ML-DFT-r2SCAN predicts that MoN on a CdS(000-1) substrate has an energy per unit interface area of -2.39 J/m².

ML-DFT-r2SCAN gives Mo3Ge on InP(001) an energy per unit interface area of 0.88 J/m².

ML-DFT-r2SCAN predicts that RuAl on a CdTe(001) substrate has an energy per unit interface area of 1.02 J/m².

ML-DFT-r2SCAN gives Pb on AlAs(110) an energy per unit interface area of 0.76 J/m².

ML-DFT-r2SCAN gives SrVO₃ on a Si(110) substrate, with interfacial Zn an energy per unit interface area of -1.74 J/m².

ML-DFT-r2SCAN gives K on Ge(111) an energy per unit interface area of -0.02 J/m².

ML-DFT-r2SCAN predicts that NbS on AlP(001) has an energy per unit interface area of 0.44 J/m².

ML-DFT-r2SCAN gives CaSi on GaSb(110) an energy per unit interface area of -0.28 J/m².

ML-DFT-r2SCAN gives Hf₂Si on a N-terminated diamond(111) substrate an energy per unit interface area of 4.09 J/m².

ML-DFT-r2SCAN predicts that Pt₂Ga₃ on an AlGaN₂(000-1) substrate has an energy per unit interface area of 1.79 J/m².

ML-DFT-r2SCAN gives CaMg₂ on a CdSe(000-1) substrate an energy per unit interface area of -2.18 J/m².

ML-DFT-r2SCAN gives Y₃Si₅ on a CdTe(110) substrate an energy per unit interface area of -0.09 J/m².